Surrogate-model predictions

crystal, method, remark, W_sep [J m-2]
PdTe2(0001)/GaAs(111)A junction, ML-predicted r2SCAN+rVV10, this method failed a lab check: work of separation, 0.66
ZrW2(110)/trigonal SiO2(10-10) junction, ML-predicted r2SCAN+rVV10, this method failed a lab check: work of separation, 3.25
Yb(110)/body-centered cubic W(100) junction, ML-predicted r2SCAN+rVV10, -, 2.31
Nb5Si3(100)/PtS(001) junction, ML-predicted r2SCAN+rVV10, this method failed a lab check: work of separation, 3.62
Pm-3m TbHg(111) on P6/mmm TaB2(0001), ML-predicted r2SCAN+rVV10, -, 3.78
TaB2(0001)/CaF2(110) junction, ML-predicted r2SCAN+rVV10, this method failed a lab check: work of separation, 0.76
Cr(110) on BaF2(111) (fluorite structure), ML-predicted r2SCAN+rVV10, this method failed a lab check: a work of adhesion's change between two substrates, 0.67
NdBO3(011)/Ba2MgWO6(111) junction, ML-predicted r2SCAN+rVV10, -, 1.85
Ir(001) bonded to B-ended ZrB2(0001), ML-predicted r2SCAN+rVV10, "this method has passed no lab check, and failed one on pairs that react", 5.49
Ba3SnO(100)/Y4C5(100) junction, ML-predicted r2SCAN+rVV10, -, 1.55
Mo2B(101)/YGa2(11-20) junction, ML-predicted r2SCAN+rVV10, -, 3.21
ZnF2(101)/SrTa4O11(11-22) junction, ML-predicted r2SCAN+rVV10, -, 0.82
F-43m AlP(111)A on R-3m RbLaSe2(0001), ML-predicted r2SCAN+rVV10, -, 0.21
Fm-3m Cu(100) on P4/mbm Mo3B2(110), ML-predicted r2SCAN+rVV10, -, 4.18
PrCd(111)/Fe(100) junction, ML-predicted r2SCAN+rVV10, -, 2.86
P63/mmc Mg(0001) on Fm-3m ScB12(111), ML-predicted r2SCAN+rVV10, -, 4.11
LuIr2(111)/Nb(110) junction, ML-predicted r2SCAN+rVV10, -, 5.33
R-3m BaSiF6(11-20) on R-3m RbLuSe2(0001), ML-predicted r2SCAN+rVV10, -, 0.33
P63/mmc Nb4AlC3(0001) on Cmcm Nb2B3(010), ML-predicted r2SCAN+rVV10, -, 4.21
TaB2(10-11)/CoGa3(111) junction, ML-predicted r2SCAN+rVV10, -, 2.24
Pb(111) bonded to Ti-ended CaTiO3(010), ML-predicted r2SCAN+rVV10, this method failed a lab check: a work of adhesion's change between two substrates, 0.5
Nb3Si2(110)/Pt(111) junction, ML-predicted r2SCAN+rVV10, -, 5.61
LaSn3(111)/Co2FeAl(111) junction, ML-predicted r2SCAN+rVV10, -, 2.95
Ru(10-11)/NiS(11-20) junction, ML-predicted r2SCAN+rVV10, -, 3.13